Estimates from a network trained on simulations for real and hypothetical materials (not calculations).

CuV2Te4 (Fd-3m) | ML-r2SCAN+rVV10 | plasma energy ħω_p: 1.9 eV
Y2Tl3In3S12 (P-1) | ML-r2SCAN (remark: without LO-TO splitting) | highest-frequency Γ mode without LO–TO splitting: 351 cm-1
Hf₂GeMoN₆ (No. 63), (010) facet, from the bulk band edges | ML-HSE06 | ionization potential: 6.6 eV
Hf₆RuZn₅ (No. 121) | ML-r2SCAN | B_0: 133 GPa
amorphous Nb63Si25Ta6B6 oxide | ML-r2SCAN+rVV10 (remark: a learned potential made the glass) | ρ: 3.7 g/cm3
β-Al₀.₂₅In₀.₅Ga₁.₂₅O₃/β-AlGaO₃ heterojunction, strained to β-Al₀.₅In₀.₂₅Ga₁.₂₅O₃ (010) | an ML model of a dielectric-dependent hybrid + SOC (remark: this method failed a lab check) | electron barrier from β-Al₀.₂₅In₀.₅Ga₁.₂₅O₃ into β-AlGaO₃: 1.3 eV
Sn₃GeSe₄ (No. 24) | ML-r2SCAN+rVV10 | B_0: 31 GPa
KLu(SeO4)2 (P-3) | ML-r2SCAN | effective mass of holes: 7 m_0
Tl₃Ce₂USe₆ (No. 12) | ML-r2SCAN+rVV10 | CBM effective mass: 8 m_0
a-Si₀.₄₇Y₀.₃₄Mg₀.₁₉O₁.₂₈N₀.₂₄ | an ML model of a learned potential | ρ: 3.7 g/cm3
Ag₂Cu₂TeO₆ (No. 12) | ML-HSEsol | predicted E_g: 2.5 eV
Pt2FZnAl4 (Immm) | ML-PBEsol | rigidity modulus: 46 GPa
Tl₃LaTe₃ (No. 148) | ML-DD-RSH-CAM with spin-orbit coupling | predicted E_g: 1.4 eV
LiLa₃RhO₆ (No. 15) | ML-r2SCAN | predicted E_g: 0.7 eV
LaGaAg (P63/mmc), (0001) surface | ML-r2SCAN | WF: 2.2 eV
K2Cu5Te5 (Cmcm), (023) surface | ML-r2SCAN | surface formation energy: 0.2 J m⁻²